Estimated by a model fitted to DFT

Compound & Theory & Remark & Work of separation W$_{sep}$ [J m-2] \\
\hline
orthorhombic Y$_{4}$C$_{5}$(100)/orthorhombic CuSbS$_{2}$(001) stack & ML-estimated r²SCAN+rVV10 & this method failed a lab check: work of separation & 1.5 \\
rhombohedral RbHoSe$_{2}$(0001)/rhombohedral KErS$_{2}$(0001) stack & ML-estimated r²SCAN+rVV10 & - & 1.3 \\